These calculated values have been blurred a little, so none is exact.

In the approximate r2SCAN meta-GGA description of diffusion of Rh-site Ge via Rh vacancies in fcc Rh, the Arrhenius activation energy for diffusion is 2.97 eV.
The approximate HSE06 hybrid DFT prediction for the migration barrier in the (0 0 1) plane of N migration by the interstitial mechanism in La2O3 (P-3m1, hexagonal, charge +3) is 0.99 eV.
At the approximate HSE06 hybrid DFT level, the migration barrier Em in the [0 0 1] direction for migration of the Ca interstitial in polar orthorhombic HfO2 (q = +2) (remark: r2SCAN's barrier changed by +0.47 eV from the smaller supercell to the larger, so it may not be converged in the cell's size) is about 2.40 eV.
For ZrSe3 on In2Se3-tet (remark: this method failed a lab check: barrier for holes), the approximate r²SCAN+rVV10 with HSE06 band edges valence band offset Ev(In2Se3-tet) − Ev(ZrSe3) is 0.8 eV.
For migration of the Pd interstitial in α-quartz GeO2 (q = 0), the migration barrier Em in the [0 0 1] direction at the approximate r2SCAN meta-GGA level of theory is 0.05 eV.
In approximate r²SCAN (VASP, relaxed), the ΦBn shift associated with the Al_Si defect at film site 5 of Si/a-Ti0.50Si0.50 interface sample 9 (coordination environment: 7 Ti, 1 Si) is 0.12 eV.
